Formula & Space group & System & Theory & Remark & Result \\
\hline
Ba$_2$GeO$_4$ & P2$_1$/c, no. 14 & $\mathrm{I_{O}}$ defect, in the growth that favours it most & ML-r2SCAN with HSE06 band edges & further charges may be stable & defect formation energy E^f for a mid-gap Fermi level 2.36 eV \\
Li$_8$Mg$_3$Zn$_3$Se$_{10}$ & Pmm2, no. 25 & $\mathrm{P_{Se}}$ defect & an ML model of the study of a defect (r2SCAN, against HSE06's band edges) & further charges may be stable & E$_{form}$ (mid-gap Fermi level, growth conditions favoring the defect) 0.92 eV \\
α-BiTaO$_4$ & - & $\mathrm{Bi_{Ta}}$ defect, in the growth that favours it most & ML-r2SCAN with HSE06 band edges & further charges may be stable & defect formation energy E^f for a mid-gap Fermi level 1.11 eV \\
ordered Ga$_{0.5}$Al$_{0.5}$Te & P$\bar{6}$m2, no. 187 & $\mathrm{As_{Te}}$ defect, in the growth that favours it most & ML-r2SCAN+rVV10 with HSE06 band edges & further charges may be stable & defect formation energy E^f for a mid-gap Fermi level 0.41 eV \\
InSiSe$_3$ & C2/m, no. 12 & $\mathrm{Co_{i}}$ defect, in the growth that favours it most & ML-r2SCAN+rVV10 with HSE06 band edges & further charges may be stable & defect formation energy E^f for a mid-gap Fermi level 1.07 eV \\
Rb$_2$TlGaS$_4$ & I$\bar{4}$2m, no. 121 & $\mathrm{Sr_{Rb}}$ defect, in the growth that favours it most & ML-r2SCAN+rVV10 with HSE06 band edges & further charges may be stable & defect formation energy E^f for a mid-gap Fermi level 0.38 eV \\
NiSi$_{64}$ & R$\bar{3}$m, no. 166 & $\mathrm{H_{i}}$ defect & an ML model of the study of a defect (r2SCAN, against HSE06's band edges) & further charges may be stable & E$_{form}$ (mid-gap Fermi level, growth conditions favoring the defect) 1.71 eV \\
Ba$_4$AgAuO$_6$ & Cmcm, no. 63 & $\mathrm{Ge_{O}}$ defect, in the growth that favours it most & ML-r2SCAN with HSE06 band edges & further charges may be stable & defect formation energy E^f for a mid-gap Fermi level 6.72 eV \\
MgScReN$_4$ & P4$_1$22, no. 91 & $\mathrm{N_{i}}$ defect, in the growth that favours it most & ML-r2SCAN+rVV10 with HSE06 band edges & further charges may be stable & defect formation energy E^f for a mid-gap Fermi level 3.51 eV \\
CsSm(CO$_3$)$_2$ & C2/c, no. 15 & $\mathrm{V_{O}}$ defect, in the growth that favours it most & ML-r2SCAN with HSE06 band edges & further charges may be stable & defect formation energy E^f for a mid-gap Fermi level 1.96 eV \\
CuGaTe2 & I-42d & interstitial Na, in the growth that favours it most & ML-r2SCAN+rVV10 with HSE06 band edges & further charges may be stable & defect formation energy E^f for a mid-gap Fermi level 1.65 eV \\
Al4Sb3P & P-43m & Sb vacancy, in the growth that favours it most & ML-r2SCAN+rVV10 with HSE06 band edges & further charges may be stable & defect formation energy E^f for a mid-gap Fermi level 3.07 eV \\
BaCaSi & Pnma, no. 62 & $\mathrm{Cl_{i}}$ defect & an ML model of the study of a defect (r2SCAN, against HSE06's band edges) & further charges may be stable & E$_{form}$ (mid-gap Fermi level, growth conditions favoring the defect) 1.65 eV \\
Be$_2$SiS$_2$Cl$_4$ & Ibam, no. 72 & $\mathrm{Al_{Si}}$ defect & an ML model of the study of a defect (r2SCAN+rVV10, against HSE06's band edges, with one trapped carrier's self-interaction removed) & further charges may be stable & E$_{form}$ (mid-gap Fermi level, growth conditions favoring the defect) 0.56 eV \\
BN & P6$_3$mc, no. 186 & $\mathrm{Be_{B}}$ defect & an ML model of the study of a defect (r2SCAN, against HSE06's band edges) & further charges may be stable & E$_{form}$ (mid-gap Fermi level, growth conditions favoring the defect) -0.48 eV \\
CaSnF6 & R-3 & S on F's site, in the growth that favours it most & ML-r2SCAN with HSE06 band edges & further charges may be stable & defect formation energy E^f for a mid-gap Fermi level 2.46 eV \\
Th$_3$C$_2$O$_{10}$ & Fm$\bar{3}$m, no. 225 & $\mathrm{B_{i}}$ defect, in the growth that favours it most & ML-r2SCAN with HSE06 band edges & further charges may be stable & defect formation energy E^f for a mid-gap Fermi level 3.42 eV \\
SmBi$_2$O$_4$Br & P4/mmm, no. 123 & $\mathrm{Ge_{Bi}}$ defect & an ML model of the study of a defect (r2SCAN, against HSE06's band edges) & further charges may be stable & E$_{form}$ (mid-gap Fermi level, growth conditions favoring the defect) 1.72 eV \\
Ag$_2$BeSnS$_4$ & I$\bar{4}$, No. 82 & Dy at the Sn position, in the growth that favours it most & ML-r2SCAN with HSE06 band edges & further charges may be stable & defect formation energy E^f for a mid-gap Fermi level 1.42 eV \\
KAlP$_2$S$_7$ & C2, no. 5 & $\mathrm{N_{P}}$ defect, in the growth that favours it most & ML-r2SCAN with HSE06 band edges & further charges may be stable & defect formation energy E^f for a mid-gap Fermi level 2.31 eV \\
alpha-La$_2$S$_3$ & - & $\mathrm{H_{i}}$ defect, in the growth that favours it most & ML-r2SCAN with HSE06 band edges & further charges may be stable & defect formation energy E^f for a mid-gap Fermi level 0.55 eV \\
orthorhombic NaGaTe2 & Cmc2_1 & F_Te center, at the chemical potential limit most favorable to the defect & ML-r2SCAN+rVV10 with HSE06 band edges & further charges may be stable & defect formation energy E^f for a mid-gap Fermi level 1.43 eV \\
Li$_2$In$_2$Te$_3$S & C2, no. 5 & $\mathrm{In_{Li}}$ defect, in the growth that favours it most & ML-r2SCAN+rVV10 with HSE06 band edges & further charges may be stable & defect formation energy E^f for a mid-gap Fermi level 0.59 eV \\
Ca3Al3SbSi2O14 & P321 & interstitial Al & an ML model of the study of a defect (r2SCAN, against HSE06's band edges) & further charges may be stable & E$_{form}$ (mid-gap Fermi level, growth conditions favoring the defect) 3.72 eV \\
Sr6TiO8 & Fm-3m & La on Sr's site, in the growth that favours it most & ML-r2SCAN with HSE06 band edges & further charges may be stable & defect formation energy E^f for a mid-gap Fermi level -1.38 eV \\
BaGeSiO$_4$ & P1, no. 1 & $\mathrm{Sc_{Si}}$ defect, in the growth that favours it most & ML-r2SCAN+rVV10 with HSE06 band edges & further charges may be stable & defect formation energy E^f for a mid-gap Fermi level 1.50 eV \\
BaGeTeO$_6$ & P312, no. 149 & $\mathrm{In_{Ba}}$ defect, in the growth that favours it most & ML-r2SCAN with HSE06 band edges & further charges may be stable & defect formation energy E^f for a mid-gap Fermi level 1.91 eV \\
beta-Li$_3$Sb & - & $\mathrm{V_{Sb}}$ defect, in the growth that favours it most & ML-r2SCAN with HSE06 band edges & further charges may be stable & defect formation energy E^f for a mid-gap Fermi level 1.06 eV \\
Sr$_2$Nb$_2$O$_7$ & Cmc2$_1$, no. 36 & $\mathrm{Nb_{i}}$ defect, in the growth that favours it most & ML-r2SCAN with HSE06 band edges & further charges may be stable & defect formation energy E^f for a mid-gap Fermi level -2.72 eV \\
GeO & Pmn2$_1$, no. 31 & $\mathrm{Mg_{Ge}}$ defect & an ML model of the study of a defect (r2SCAN+rVV10, against HSE06's band edges) & further charges may be stable & E$_{form}$ (mid-gap Fermi level, growth conditions favoring the defect) 1.26 eV \\
Al$_2$S$_3$ & Imm2, no. 44 & $\mathrm{Br_{S}}$ defect, in the growth that favours it most & ML-r2SCAN with HSE06 band edges & further charges may be stable & defect formation energy E^f for a mid-gap Fermi level 0.63 eV \\
ZnSb & Pbca, no. 61 & $\mathrm{Ge_{Sb}}$ defect, in the growth that favours it most & ML-r2SCAN with HSE06 band edges & further charges may be stable & defect formation energy E^f for a mid-gap Fermi level 0.22 eV \\